Rough figures, taken from calculations and perturbed at random

Task: estimate the approximate DFT-HSE06 result for a C-on-O substitution paired with a La-on-Hf substitution in HfO$_2$ (Pca2$_1$) (remark: the host may rearrange around C_O–La_Hf(+5); C_O–La_Hf(+5) may not be converged; the host may rearrange around C_O(+6); C_O(+6) may not be converged; the host may rearrange around La_Hf(+2)).
Answer: binding energy E$_b$ for Fermi level at the host's own trapped hole's level (positive means attraction) 0.77 eV

Q: What does approximate DFT-HSE06 give for a C-on-N substitution in AlN?
A: The trap level E$_t$ − E$_v$ (0/-1) is 1.94 eV.

Task: estimate the approximate DFT-HSE06 result for a Li-on-Zn substitution paired with a N-on-O substitution in InGaZnO$_4$ (P2/m) (alloy in an ordered configuration).
Answer: binding energy E$_b$ for Li$_{Zn}^{-1}$ + N$_{O}^{0}$ → (Li$_{Zn}$-N$_{O}$)$^{-1}$ (positive means attraction) 0.04 eV

Q: What does approximate DFT-HSE06 give for a Be-on-Ga substitution paired with a S-on-O substitution in monoclinic Ga$_2$O$_3$?
A: The trap level E$_t$ − E$_v$ (+1/-1) is 2.19 eV.

Task: estimate the approximate DFT-HSE06 result for an Y-on-La substitution paired with a Zr-on-La substitution in A-La$_2$O$_3$.
Answer: binding energy E$_b$ for Y$_{La}^{0}$ + Zr$_{La}^{-1}$ → (Y$_{La}$-Zr$_{La}$)$^{-1}$ (positive means attraction) 0.17 eV

Task: estimate the approximate DFT-HSE06 result for a Ti-on-Si substitution paired with a vacant C site in 4H-SiC.
Answer: binding energy E$_b$ for Ti$_{Si}^{0}$ + Va$_{C}^{+2}$ → (Ti$_{Si}$-Va$_{C}$)$^{+2}$ (positive means attraction) 0.75 eV

Task: estimate the approximate DFT-HSE06 result for a B-on-Si substitution paired with an interstitial H atom in Si$_2$N$_2$O (Cmc2$_1$).
Answer: binding energy E$_b$ for neutral pair from neutral constituents (positive means attraction) 5.11 eV

Q: What does approximate DFT-HSE06 give for a Hf-on-Zr substitution paired with a vacant Zr site in monoclinic ZrO$_2$ (remark: the host may rearrange around Hf_Zr–v_Zr(0); Hf_Zr–v_Zr can rearrange into a lower defect; the host may rearrange around v_Zr(0); v_Zr can rearrange into a lower defect)?
A: The binding energy E$_b$ for neutral pair from neutral constituents (positive means attraction) is 0 eV.

Task: estimate the approximate DFT-HSE06 result for Te on a lattice site paired with an interstitial C atom in Si (remark: the host may rearrange around Te_Si–C_i(0)).
Answer: binding energy E$_b$ for E$_F$ at the CBM (positive means attraction) 1.18 eV

Q: What does approximate DFT-HSE06 give for a Sn-on-Ga substitution paired with a vacant N site in GaN?
A: The trap level E$_t$ − E$_v$ (+1/0) is 2.85 eV.

Q: What does approximate DFT-r2SCAN give for interstitial Ge (Ge$_{i}$) diffusion in GaAs (charge state +2)?
A: The migration barrier for 3D diffusion is 0.67 eV.

Q: What does approximate DFT-HSE06 give for a F-on-O substitution paired with an interstitial H atom in HfZrO$_4$ (Pc) (alloy in an ordered configuration)?
A: The trap level E$_t$ − E$_v$ (+2/0) is 4.12 eV.